Estimates from a network trained on simulations for real and hypothetical materials (not first-principles results):

ML-r²SCAN with hybrid band edges gives amorphous Sm0.8Lu0.2O1.5 on GaN (remark: a learned potential made the glass; this method failed a lab check; 4f levels left out) an electron barrier of 1.21 eV.
ML-r²SCAN with hybrid band edges gives the a-Hf0.8B0.2O1.38N0.35/4H-SiC interface (remark: a learned potential made the glass; this method failed a lab check) an electron barrier of 0.62 eV.
ML-r²SCAN with hybrid band edges predicts that the a-Ti0.8Y0.2O1.9/GaN interface (remark: a learned potential made the glass; this method failed a lab check) has an electron barrier of 0.74 eV.
ML-r²SCAN with hybrid band edges predicts that the a-Be2B2O5/GaN interface (remark: a learned potential made the glass; this method failed a lab check) has an electron barrier of 4.06 eV.
ML-r²SCAN with hybrid band edges predicts that the a-Mg0.8Al0.2O1.1/Ge interface (remark: a learned potential made the glass; this method failed a lab check) has an electron barrier of 2.43 eV.
ML-r²SCAN with hybrid band edges gives the a-Al0.8Ta0.2O1.7/GaN interface (remark: a learned potential made the glass; this method failed a lab check) an electron barrier of 2.39 eV.
ML-r²SCAN with hybrid band edges predicts that the a-Si0.6Hf0.4O2/GaP interface (remark: a learned potential made the glass; this method failed a lab check) has an electron barrier of 2.55 eV.
ML-r²SCAN with hybrid band edges predicts that amorphous N2O5 on 4H-SiC (remark: a learned potential made the glass; this method failed a lab check) has an electron barrier of 2.10 eV.
ML-r²SCAN with hybrid band edges gives the a-AlLaO3/SiGe3 interface (remark: a learned potential made the glass; this method failed a lab check) an electron barrier of 2.68 eV.
ML-r²SCAN with hybrid band edges gives the a-Ta0.7La0.3O1.34P0.57/1L-WSe2 interface (remark: a learned potential made the glass; this method failed a lab check) an electron barrier of 0.98 eV.
ML-r²SCAN with hybrid band edges gives the a-B0.7Si0.3O1.65/GaAs interface (remark: a learned potential made the glass; this method failed a lab check) an electron barrier of 4.21 eV.
ML-r²SCAN with hybrid band edges predicts that amorphous Ga0.8Sc0.2O1.5 on InGaAs2 (remark: a learned potential made the glass; this method failed a lab check) has an electron barrier of 1.18 eV.